1. junction between BaTi0.25Zr0.75O3 and LaLu0.5Al0.5O3, (001) orientation, at the in-plane lattice constant of GdScO3: an ML model of a dielectric-dependent hybrid+SOC (remark: this method failed a lab check) VBO (BaZr0.75Ti0.25O3 − LaAl0.5Lu0.5O3) -0.47 eV
2. AgNbO3/PbZr0.75Ti0.25O3 on SrHfO3(001): an ML model of a dielectric-dependent hybrid+SOC (remark: this method failed a lab check) VBO (AgNbO3 − PbZr0.75Ti0.25O3) -0.05 eV
3. junction between Sr0.5Pb0.5Ti0.25Ge0.75O3 and KSb0.5Ta0.5O3, (001) orientation, at the in-plane lattice constant of SrHf0.25Ti0.75O3: an ML model of a dielectric-dependent hybrid+SOC (remark: this method failed a lab check) VBO (Sr0.5Pb0.5Ti0.25Ge0.75O3 − KTa0.5Sb0.5O3) 1.25 eV
4. junction between KNbO3 and SrGeO3, (001) orientation, at the in-plane lattice constant of LaGa0.25Sc0.75O3: an ML model of a dielectric-dependent hybrid+SOC (remark: this method failed a lab check) VBO (KNbO3 − SrGeO3) -0.15 eV
5. junction between BaGe0.5Hf0.5O3 and BaSnO3, (001) orientation, at the in-plane lattice constant of CaZr0.75Ti0.25O3: an ML model of a dielectric-dependent hybrid+SOC (remark: this method failed a lab check) VBO (BaHf0.5Ge0.5O3 − BaSnO3) 0.36 eV
6. junction between SrSnO3 and Ca0.5Ba0.5ZrO3, (001) orientation, at the in-plane lattice constant of PbSn0.5Ti0.5O3: an ML model of a dielectric-dependent hybrid+SOC (remark: this method failed a lab check) VBO (SrSnO3 − Ba0.5Ca0.5ZrO3) -0.25 eV
7. junction between YSc0.5Al0.5O3 and Ag0.5Na0.5SbO3, (001) orientation, at the in-plane lattice constant of CaTiO3: an ML model of a dielectric-dependent hybrid+SOC (remark: this method failed a lab check) VBO (YAl0.5Sc0.5O3 − Na0.5Ag0.5SbO3) -0.86 eV
8. junction between Sr0.5Ba0.5TiO3 and YInO3, (001) orientation, at the in-plane lattice constant of LaAlO3: an ML model of a dielectric-dependent hybrid+SOC (remark: this method failed a lab check) VBO (Ba0.5Sr0.5TiO3 − YInO3) 0.07 eV